However they are worded, all statements below give machine-learned estimates of the named method's results, not calculations or measurements. Some random noise has been added.

With the ML-predicted r2SCAN functional, the interfacial work of separation for Pt(111) bonded to Al2O3(11-20) (corundum structure) with 5.6 atoms of C per square nanometre in between (remark: not checked against measurements) works out to 0.7 J/m².
For a system consisting of the complex formed when Zr at an interstitial site joins a dopant-vacancy complex of composition N2V in Si (Fd-3m), the ML-predicted HSE06 interstitial binding energy (relative to the existing neutral cluster and a distant neutral interstitial, positive if bound) is about 3.3 eV.
Applied to Ag(111) on FeB-type HfSi(111) with 0.92 ML of Cl where the two meet (remark: this method has passed no lab check, and failed one on pairs that react), ML-predicted r2SCAN+rVV10 gives the film-substrate work of separation (including relaxation, with the impurity remaining on the surface where it is more stable) as about 0.70 J/m2.
This section concerns a vacancy with one Se and one Ge on neighbouring lattice sites in silicon, whose full dissociation energy (cost of separating the cluster into a vacancy and individual dopants, all neutral) in ML-predicted HSE06 is about 3.42 eV.
The entry for interstitial vanadium at the ZrSi2 (C49)/SiGe(110) interface (remark: an idealized interface) records the ML-predicted r2SCAN best-site segregation energy (interface minus semiconductor interior) as -2.2 eV.
If you need the pairwise binding energy for a single Zn vacancy directly beside the Be_Zn substitutional defect in ZnO (P63mc) (remark: all defects neutral), ML-predicted HSE06 gives about 0.60 eV.
The ML-predicted r2SCAN functional places the impurity-modified work of separation for an interface holding 3.3 Al atoms per square nanometre between Bi(0001) and Ta2Si(101) (CuAl2 structure) (remark: not checked against measurements) at about 0.8 J/m2.
Checked the ML-predicted HSE06 complex binding energy (sum of the two neutral formation energies minus that of the neutral pair) for As substituting for Te paired with one Ru atom in an interstitial position at nearest-neighbour distance in zinc-blende ZnTe and got 1.7 eV.
In the case of a substitutional As atom at the interface that Ge(001) forms with Mo3Si (remark: an idealized interface), the interfacial segregation energy (energy at the preferred interface site, taking the semiconductor interior as zero) from ML-predicted r2SCAN is -1.4 eV.
Within ML-predicted r2SCAN, the relaxed interfacial work of separation for Sn(100) in contact with W-ended CuAl2-type W2B(001) across an interface containing 7.6 atoms of N per square nanometre (remark: not checked against measurements) comes to about 0.98 J/m².
ML-predicted r2SCAN+rVV10 relaxed adhesion energy (work per area to split the interface, minimized over which surface keeps the impurity) for NaF(001) (rock salt structure) covered first with 0.45 ML of H and then with CuAu(101) (remark: this method failed a lab check: a work of adhesion's change between two substrates): about 0.28 J/m².
